Approximate values from a learned model for materials that may not exist:

[ML-r²SCAN+rVV10] interface between CoAl(110) and wurtzite-structured ZnO(10−10) (remark: this method failed a lab check): work of separation = 1.80 J/m²
[ML-r²SCAN+rVV10 with HSE06 band edges] NiTe2–single-layer PtTe2 interface (remark: this method failed a lab check): electron barrier = 0.63 eV
[ML-r²SCAN+U] KLuCuO3 [Cmcm]: electron effective mass = 6.5 electron masses
[ML-r²SCAN+rVV10] C4H8Li2N8O10 [P-1]: hole mass = 11.7 m_e
[ML-HSE] amorphous As43Si12S29Se16 (remark: a learned potential made the glass): estimated gap without tail states = 2.41 eV
[ML-r²SCAN] Ca2HfTaFe2B10 [P1]: phonon-limited resistivity at 300 K = 48 μΩ cm
[ML-HSE06 + spin-orbit coupling] In0.125Ga0.875As/Al0.9375Ga0.0625P on GaAs(001) (remark: this method failed a lab check): hole barrier from the first layer into the second = 0.93 eV
[ML-HSE06 + spin-orbit coupling] In0.4375Ga0.5625As0.375Sb0.625/In0.6875Al0.125Ga0.1875As interface, coherently strained to (001)-oriented GaSb (remark: this method failed a lab check): electron barrier from the first layer into the second = -0.27 eV
[ML-DD-RSH-CAM] Al4SbAs3 [P-43m], W on Sb's site (remark: further charges may be stable): transition level above valence band (0/-1) = 0.81 eV
[ML-r²SCAN with HSE06 band edges] cadmium orthophosphate [P21/c], F_O (remark: further charges may be stable): transition level above valence band (+1/0) = 3.92 eV
[ML-r²SCAN] Lu2Sn2O7 [C2/m]: hole mass = 2.98 m_e
[ML-r²SCAN] ScNiSi contact to InAlAs2(001): interface energy = 0.31 J/m²
[ML-GGA-PBEsol] CoSb7 [I4/mmm]: phonon-limited resistivity at 300 K = 23.4 μΩ cm
[an ML model of the study of a defect (r²SCAN, against HSE06's band edges, with one trapped carrier's self-interaction removed)] Zn2SiO4 [Pbca], Cs on Zn's site (remark: further charges may be stable): defect's formation energy in mid-gap, under the growth that favours it = 3.49 eV
[ML-r²SCAN+rVV10 with HSE06 band edges] BiSbSe3 [P2/m], V_Sb, under the most favorable growth conditions for the defect (remark: further charges may be stable): formation energy with Fermi level in mid gap = 0.38 eV
[ML-r²SCAN with HSE06's shift] amorphous silicon potassium oxide (K/(Si+K) = 0.19) (remark: a learned potential made the glass; this method failed a lab check): estimated Tauc gap = 6.73 eV
[ML-r²SCAN] Ba2Ni3Te3S2O20 [P21]: electronic permittivity by r2SCAN = 3.55
[ML-r²SCAN] TiCoPdZn [P4mm]: plasma frequency = 3.57 eV
[ML-r²SCAN] Ca2Sc3Te6 [C2/m]: phonon-limited resistivity at 300 K = 43.1 μΩ cm
[ML-r²SCAN] ZrTa2O7 [Pnna], neutral V_O, O-rich conditions: formation energy = 5.89 eV
[ML-r²SCAN] Sc6InSe2 [P-62m]: shear modulus = 43.6 GPa
[ML-r²SCAN] BaCd electrode on a-Al2O3, interfacial oxygen 7 nm⁻² (remark: a learned potential made the glass; this method failed a lab check): effective work function = 3.56 eV
[ML-r²SCAN+rVV10] NbTe2 homobilayer (remark: this method failed a lab check): work of separation = 0.452 J/m²
[ML-r²SCAN+rVV10] amorphous SiGeAlCaOx (Si:Ge:Al:Ca = 66:19:10:5) (remark: a learned potential made the glass): formation energy = -2.76 eV/atom